Neural-network predictions for real and hypothetical materials (not first-principles results).

SrZnAsF [P4/nmm], (100) surface, from the bulk band edges
functional: ML-DFT-HSE06
ionisation energy: 3.88 eV

Mg3GeO5 [I4/mcm, #140], (100) facet, from the bulk band edges
functional: ML-DFT-r2SCAN
ionisation energy: 5.20 eV

CuMgO2 [R-3m, #166], (01-15) facet, from the bulk band edges
functional: ML-DFT-r2SCAN
ionisation energy: 4.71 eV

CsLaSiO4 [P21/m], (10-4) surface, from the bulk band edges
functional: ML-DFT-HSE06
ionisation energy: 6.12 eV

ZnRbPS4 [Pna21, #33], (100) facet, from the bulk band edges
functional: ML-DFT-HSE06
ionisation energy: 6.22 eV

SrNi3V2O10H2 [R-3m, #166], (0001) facet, from the bulk band edges
functional: ML-r2SCAN+U
ionisation energy: 5.22 eV

In14Lu2Ge7Te10 [Cm, #8], (11-1) facet, from the bulk band edges
functional: ML-DFT-HSE06
ionisation energy: 4.98 eV

Ga10Ba3SiO20 [C2/m, #12], (010) facet, from the bulk band edges
functional: ML-DFT-HSE06
ionisation energy: 7.88 eV

Ti3Gd4O12 [P-1, #2], (1-20) facet, from the bulk band edges
functional: ML-DFT-r2SCAN
ionisation energy: 6.44 eV

AgYCaTe3 [Cmcm, #63], (131) facet, from the bulk band edges
functional: ML-DFT-HSE06
ionisation energy: 4.86 eV

delafossite CeKS2, (0001) facet, from the bulk band edges
functional: ML-r2SCAN+rVV10
ionisation energy: 1.72 eV

Al2SrBa2As4 [C2/m, #12], (001) facet, from the bulk band edges
functional: ML-r2SCAN+rVV10
ionisation energy: 2.13 eV

CeLi8Se6 [R-3, #148], (3-2-12) facet, from the bulk band edges
functional: ML-DFT-HSE06
ionisation energy: 5.78 eV

strontium pentafluoroaluminate (SrAlF5) [P21/c, #14], (001) facet, from the bulk band edges
functional: ML-DFT-HSE06
ionisation energy: 9.78 eV

Al2GeS [P-1], (201) surface, from the bulk band edges
functional: ML-DFT-HSE06
ionisation energy: 5.28 eV

Ti2Ta2O9 [P2/m], (11-2) surface, from the bulk band edges
functional: ML-DFT-HSE06
ionisation energy: 8.30 eV

AgAlO2 [P63/mmc], (0001) surface, from the bulk band edges
functional: ML-DFT-r2SCAN
ionisation energy: 3.81 eV

Bi2SnSe4 [R-3m], (10-110) surface, from the bulk band edges
functional: ML-DFT-HSE06
ionisation energy: 4.97 eV

K2S [Fm-3m], (110) surface, from the bulk band edges
functional: ML-DFT-HSE06
ionisation energy: 4.50 eV

BiF3 [R-3c], (0001) surface, from the bulk band edges
functional: ML-DFT-r2SCAN
ionisation energy: 7.81 eV

ZrLa2O5 [P1, #1], (10-1) facet, from the bulk band edges
functional: ML-DFT-r2SCAN
ionisation energy: 5.22 eV

CrAl3O6 [R32, #155], (10-14) facet, from the bulk band edges
functional: ML-r2SCAN+U
ionisation energy: 6.79 eV

Y4Si3S12 [P21/c, #14], (001) facet, from the bulk band edges
functional: ML-DFT-HSE06
ionisation energy: 7.00 eV

Fe2As3P [Pm, #6], (10-3) facet, from the bulk band edges
functional: ML-DFT-HSE06
ionisation energy: 5.51 eV

BaRa7Ca2Te10 [P-1], (10-3) surface, from the bulk band edges
functional: ML-DFT-HSE06
ionisation energy: 4.71 eV

Sn2ZrS6 [P-31m, #162], (11-23) facet, from the bulk band edges
functional: ML-r2SCAN+rVV10
ionisation energy: 6.64 eV

HgTlHf2SbS8 [Pccn, #56], (110) facet, from the bulk band edges
functional: ML-DFT-HSE06
ionisation energy: 6.18 eV

Sc3BiO6 [Pcca, #54], (110) facet, from the bulk band edges
functional: ML-DFT-HSE06
ionisation energy: 6.08 eV

CaCd2P2 [P-3m1], (10-11) surface, from the bulk band edges
functional: ML-DFT-r2SCAN
ionisation energy: 4.03 eV

stannous bromide (SnBr2) [C2/m, #12], (201) facet, from the bulk band edges
functional: ML-r2SCAN+rVV10
ionisation energy: 6.10 eV

CuGaTiLiBa2O8 [P21/c, #14], (112) facet, from the bulk band edges
functional: ML-r2SCAN+U
ionisation energy: 5.99 eV

Cu2La2O5 [Pbam, #55], (110) facet, from the bulk band edges
functional: ML-DFT-HSE06
ionisation energy: 4.77 eV